formula & symmetry & system & theory & result \\
\hline
AuOsTeO6 (10-1) & C2/c & from the bulk band edges & ML-hybrid DFT (HSE06) & ionization energy 6.7 eV \\
Zn2MgTe3 & R3m & - & ML-r²SCAN+rVV10 & formation energy -0.7 eV/atom \\